Surrogate-model predictions for known or invented materials (not calculations).

Ge₇Si₈₇Sb₆ glass / ML-HSE06 (remark: a learned potential made the glass) / estimated band gap excluding tail states: 1.95 eV
V in Fm-3m, dilute Ge solute / ML-r²SCAN / enthalpy of solution from the pure element: -1.40 eV
C₁₂H₁₀CoKN₁₀ in C2/c, no. 15 / ML-r²SCAN+rVV10 / hole effective mass: 17.0 m_0
CuHg2CsMg4 in I-4 / ML-HSE06 / estimated energy band gap: 0.00 eV
SiC (10−10) (4H structure)–Cu₃Au (111) interface / ML-r²SCAN+rVV10 (remark: this method failed a lab check) / work of separation: 2.73 J/m2
Ti₃Be₇Si₂ in R3m, no. 160 / ML-r²SCAN / modulus of rigidity: 143 GPa
Cs2CuP in Cmcm / ML-r²SCAN / modulus of rigidity: 7.8 GPa
Ba₃Ga₂As₄ in C2/c, no. 15 / ML-r²SCAN+rVV10 / hole effective mass: 0.42 m_0
Cs₃RbBa₄Si₆O₁₈ in Cc, no. 9 / ML-r²SCAN / formation energy from the elements: -2.98 eV atom⁻¹
monolayer SnO on MoSi2(110) / ML-r²SCAN+rVV10 / unrelaxed work of separation W_sep: 1.30 J/m2
Gd₃GaS₆ in Cmc2₁, no. 36, point defect Ca_Ga / ML-HSE06 (remark: further charges may be stable) / charge-state transition level (0/−1) referenced to the VBM: 0.45 eV
Cu2HgSnTe2Se2 in C2, (100) surface / ML-r²SCAN+rVV10 / surface energy per unit area: 0.40 J/m2
Ga₃Al₈ in C2/m, no. 12 / ML-r²SCAN / formation energy from the elements: 0.07 eV atom⁻¹
In₃N in P6₃/mcm, no. 193 / ML-r²SCAN / estimated energy band gap: 0.00 eV
GaCo₄Pd₂Te₁₂ (001) surface in P2/m, no. 10 / ML-RPBE / H adsorption energy (RPBE): 0.17 eV
half-Heusler ZrRuTe / ML-revTPSS / formation energy from the elements: -0.75 eV atom⁻¹